These calculated values have been blurred a little, so none is exact.

Approximate r2SCAN puts the work of adhesion Wad for rigid separation for largely disordered Zn on amorphous HfO2 with 4.5 O/nm² between them (remark: a learned potential made the glass) at 2.69 J m⁻².
For the work of adhesion Wad for rigid separation for Mo3Cu on amorphous SiO2 (remark: a learned potential made the glass), the approximate r2SCAN value is 0.97 J m⁻².
The entry for the amorphous HfO2/crystalline Os3Zr interface, with 2 O/nm² at the interface (remark: a learned potential made the glass) records the approximate r2SCAN work of adhesion Wad for rigid separation as 3.50 J m⁻².
With exchange and correlation described by approximate r2SCAN, the work of adhesion Wad for rigid separation for the amorphous Al2O3/crystalline Hf3WC4 interface, with 2 O/nm² at the interface (remark: a learned potential made the glass) is about 2.7 J m⁻².
For ZrSe2 monolayer on an Ag (100) electrode, the work of adhesion W_adh for rigid separation at the approximate r²SCAN+rVV10 level of theory is 0.67 J m⁻².
Estimated work of adhesion W_adh for rigid separation for antimonene monolayer on a Pt (100) electrode (approximate r²SCAN+rVV10): about 1.71 J m⁻².
In the case of largely disordered Zn3Os on amorphous HfO2 with 4.5 O/nm² between them (remark: a learned potential made the glass), the work of adhesion Wad for rigid separation from approximate r2SCAN is 2.49 J m⁻².
For the amorphous HfO2/crystalline Ta3Be interface, with 4.5 O/nm² at the interface (remark: a learned potential made the glass), the work of adhesion Wad for rigid separation at the approximate r2SCAN level of theory is about 3.3 J m⁻².
In the case of the amorphous ZrO2/crystalline TaN interface, with 7 O/nm² at the interface (remark: a learned potential made the glass), the work of adhesion Wad for rigid separation from approximate r2SCAN is about 3.94 J m⁻².
With approximate r²SCAN+rVV10, the work of adhesion W_adh for rigid separation for MoTe2 monolayer on a Pb (100) electrode is about 0.2 J m⁻².
Estimated work of adhesion W_adh for rigid separation for HfSe2 monolayer on a VSe2 electrode (approximate r²SCAN+rVV10): about 0.61 J m⁻².
Checked the approximate r2SCAN work of adhesion Wad for rigid separation for the amorphous SiO2/Sr3Mo interface (remark: a learned potential made the glass) and got 3.27 J m⁻².
Based on approximate r2SCAN, the work of adhesion Wad for rigid separation for the amorphous Al2O3/crystalline Zr3WN4 interface, with 4.5 O/nm² at the interface (remark: a learned potential made the glass) is estimated at about 4.9 J m⁻².
If you need the work of adhesion W_adh for rigid separation for WS2 monolayer on a Mg (10-10) electrode, approximate r²SCAN+rVV10 gives about 0.82 J m⁻².
Entry for arsenene monolayer on a Cu (100) electrode: approximate r²SCAN+rVV10 work of adhesion W_adh for rigid separation = about 1.7 J m⁻².
The work of adhesion W_adh for rigid separation that approximate r²SCAN+rVV10 assigns to MoSSe monolayer (Se side down) on a Ni (100) electrode is about 1.4 J m⁻².
Approximate r2SCAN | crystalline NbPt on amorphous Al2O3 with 2 O/nm² between them (remark: a learned potential made the glass) | work of adhesion Wad for rigid separation | about 2.87 J m⁻²
Approximate r2SCAN work of adhesion Wad for rigid separation for crystalline Al3Ti on amorphous HfSiO4 (remark: a learned potential made the glass): about 1.86 J m⁻².
